Calculated results with some random noise added

zinc-blende InP [F-43m], N on P's site next to a vacancy of P / approximate HSE / (3+/+) thermodynamic transition level below the conduction band edge 1.18 eV
monoclinic ZrO2 [P21/c], C on O's site next to Y on Zr's site / approximate HSE / binding energy Eb for EF = Ev + Eg/2 (positive if bound) 1.32 eV
monoclinic hafnium(IV) oxide [P2_1/c], nearest-neighbor Ca_Hf–Ba_Hf pair / approximate HSE (remark: the host may rearrange around Ba_Hf–Ca_Hf(-2)) / (2-/4-) thermodynamic transition level above the valence band edge 2.77 eV
alpha-quartz silicon(IV) oxide, nearest-neighbor V_O–Ge_Si pair / approximate HSE (remark: the host may rearrange around Ge_Si–v_O(-2)) / (-/2-) thermodynamic transition level above the valence band edge 7.83 eV
gallium mononitride, nearest-neighbor C_Ga–C_Ga pair / approximate HSE / (3+/2+) thermodynamic transition level below the conduction band edge 2.93 eV
aluminium nitride, nearest-neighbor Hf_Al–Hf_Al pair / approximate HSE / binding energy Eb for neutral defects (positive if bound) 0.68 eV
α-beryllium monoxide, nearest-neighbor V_Be–Li_Be pair / approximate HSE (remark: Li_Be–v_Be can rearrange into a lower defect) / binding energy Eb for Li_Be^{-} + V_Be^{0} → (Li_Be-V_Be)^{-} (positive if bound) 0.47 eV
hafnon (hafnium(IV) silicate), nearest-neighbor Y_Hf–F_O pair / approximate HSE / (+/0) thermodynamic transition level below the conduction band edge 7.84 eV
4H-carborundum, nearest-neighbor N_i–P_Si pair / approximate HSE (remark: N_i can rearrange into a lower defect) / binding energy Eb for p-type limit, EF = Ev (positive if bound) 0.13 eV
trisilicon tetranitride [P6_3/m], He hopping between interstitial positions, β-phase, net charge 0 / approximate HSE / migration energy barrier along the [0 0 1] direction 0.36 eV
ordered Hf0.5Zr0.5O2 [Pc], nearest-neighbor V_O–Al_Hf pair, an ordered alloy / approximate HSE / binding energy Eb for Al_Hf^{-} + V_O^{2+} → (Al_Hf-V_O)^{+} (positive if bound) 1.69 eV
gallium monoarsenide, nearest-neighbor Mg_Ga–Cu_Ga pair / approximate HSE / binding energy Eb for neutral defects (positive if bound) -0.08 eV
indium gallium zinc oxide [P2/m], nearest-neighbor V_In–Sn_Ga pair, an ordered alloy / approximate HSE (remark: Sn_Ga–v_In(+2) can rearrange into a lower defect; the host may rearrange around Sn_Ga–v_In(+2); a lower state of Sn_Ga–v_In(+2) may be missing; the host may rearrange around Sn_Ga–v_In(+1); Sn_Ga–v_In can rearrange into a lower defect) / (2+/+) thermodynamic transition level above the valence band edge 0.48 eV
monoclinic gallium sesquioxide, nearest-neighbor V_O–Zn_Ga pair / approximate HSE / binding energy Eb for n-type limit, EF = Ec (positive if bound) 0.7 eV
α-Al2O3 [R-3c], C on O's site next to La on Al's site / approximate HSE / binding energy Eb for EF = Ev + Eg/2 (positive if bound) 0.47 eV
zinc-blende GaSb [F-43m], Te on Sb's site next to a vacancy of Sb / approximate HSE (remark: the host may rearrange around Te_Sb–v_Sb(+2); Te_Sb–v_Sb can rearrange into a lower defect; v_Sb can rearrange into a lower defect) / binding energy Eb for Te_Sb^{+} + V_Sb^{+} → (Te_Sb-V_Sb)^{2+} (positive if bound) -0.03 eV